# Output of a DFT surrogate for real and hypothetical materials (not simulated directly)

When Li8GeO3N2 (I-4m2) is calculated with ML-DFT (r2SCAN), the shear modulus of elasticity is 71 GPa.
We ran ML-DFT (r2SCAN) on AuIn2Ni (P-3m1, #164) and found that its estimated band gap Eg is 0.0 eV.
When Ba2H8O8Sn (P21/c, #14) is calculated with ML-DFT (r2SCAN), the estimated band gap Eg is 4.7 eV.
We ran ML-r2SCAN+rVV10 on C24H26As4O4 (P-1, #2) and found that its hole effective mass mp* is 6 mₑ.